Surrogate-model predictions

Formula; Symmetry; System; Method; Result
rutile TiO2; P4_2/mnm; Ni-W pair (Ni_i–W_Ti); estimated HSE06; binding energy (positive if they attract) (between neutral defects) 0.25 eV
zinc-blende GaAs; F-43m; P on Ga's site next to interstitial Fe; surrogate HSE06; binding energy (positive if they attract) (P_Ga(+2) + Fe_i(+1) → P_Ga–Fe_i(+3)) -0.64 eV
rhombohedral LaAlO3; R-3c; Na-In pair (Na_La–In_Al); ML-HSE06; binding energy (positive if they attract) (In_Al(0) + Na_La(-1) → In_Al–Na_La(-1)) 0.21 eV
monoclinic HfO2; -; Cu-vacancy pair (Cu_i–V_Hf); ML-estimated HSE06; binding energy (positive if they attract) (Fermi level at the host's own trapped hole's level) 0.73 eV
β-Si3N4; -; Li-Ba pair (Li_Si–Ba_Si); estimated HSE06; binding energy (positive if they attract) (Ba_Si(0) + Li_Si(0) → Ba_Si–Li_Si(0)) 3.22 eV
beta-Ga2O3; -; F-Cl pair (F_i–Cl_O); surrogate HSE06; binding energy (positive if they attract) (Cl_O(+1) + F_i(-1) → Cl_O–F_i(0)) 0.88 eV
indium gallium zinc oxide InGaZnO4; P2/m; Sc-Ga pair (Sc_In–Ga_Zn), alloy in an ordered configuration; ML-predicted HSE06; binding energy (positive if they attract) (Fermi level at mid-gap) 0.03 eV
alpha-quartz SiO2; P3_221; Zr-Fe pair (Zr_Si–Fe_Si); ML-estimated HSE06; binding energy (positive if they attract) (Fermi level at the valence band's top) 0.33 eV
hafnium zirconium oxide HfZrO4; Pc; In-Ga pair (In_Hf–Ga_Hf), alloy in an ordered configuration; ML-HSE06; binding energy (positive if they attract) (Ga_Hf(-1) + In_Hf(-1) → Ga_Hf–In_Hf(-2)) -0.02 eV
alpha-Al2O3; -; Mg-Li pair (Mg_Al–Li_Al); estimated HSE06; binding energy (positive if they attract) (Li_Al(+1) + Mg_Al(+1) → Li_Al–Mg_Al(+2)) 0.56 eV
monoclinic ZrO2; P2_1/c; F-Ba pair (F_O–Ba_Zr); estimated HSE06; binding energy (positive if they attract) (Ba_Zr(+1) + F_O(+1) → Ba_Zr–F_O(+2)) 0.42 eV
diamond cubic Si; Fd-3m; interstitial Be next to interstitial Be; ML-predicted HSE06; binding energy (positive if they attract) (Fermi level at the valence band's top) 0.05 eV
wurtzite GaN; -; F-La pair (F_i–La_Ga); ML-predicted HSE06; binding energy (positive if they attract) (La_Ga(0) + F_i(-1) → La_Ga–F_i(-1)) 0.73 eV
wurtzite AlN; P6_3mc; N-C pair (N_i–C_N); surrogate HSE06; binding energy (positive if they attract) (C_N(-1) + N_i(-3) → C_N–N_i(-4)) -1.2 eV
zircon (ZrSiO4); -; Br-Al pair (Br_O–Al_Si); ML-predicted HSE06; binding energy (positive if they attract) (Al_Si(0) + Br_O(+2) → Al_Si–Br_O(+2)) 1.31 eV
tungstenite (WS2); P6_3/mmc; Ca-Ag pair (Ca_W–Ag_W); estimated HSE06; binding energy (positive if they attract) (between neutral defects) 1.26 eV
zinc-blende AlAs; F-43m; Cl on As's site next to interstitial C; estimated HSE06; binding energy (positive if they attract) (Fermi level at the conduction band's bottom) 1.49 eV
tetragonal SrTiO3; -; P-F pair (P_O–F_O); ML-HSE06; binding energy (positive if they attract) (F_O(+1) + P_O(+5) → F_O–P_O(+6)) -0.02 eV
4H-SiC; -; N-Au pair (N_Si–Au_Si); surrogate HSE06; binding energy (positive if they attract) (Fermi level at the conduction band's bottom) 0.39 eV
rutile GeO2; P42/mnm; Cd on Ge's site next to interstitial Co; ML-HSE06; binding energy (positive if they attract) (Cd_Ge(0) + Co_i(+2) → Cd_Ge–Co_i(+2)) 1.57 eV
diamond-cubic Ge; Fd-3m; O-C pair (O_Ge–C_Ge); ML-predicted HSE06; binding energy (positive if they attract) (Fermi level at the conduction band's bottom) 0.8 eV
zinc-blende GaSb; F-43m; Te on Sb's site next to interstitial F; ML-HSE06; binding energy (positive if they attract) (Te_Sb(+1) + F_i(-1) → Te_Sb–F_i(0)) 0.41 eV
C; Fd-3m; Mn-N pair (Mn_i–N_C); ML-estimated HSE06; binding energy (positive if they attract) (N_C(+1) + Mn_i(+1) → N_C–Mn_i(+2)) 0.56 eV
wurtzite ZnO; -; N-F pair (N_O–F_O); ML-HSE06; binding energy (positive if they attract) (between neutral defects) 1.72 eV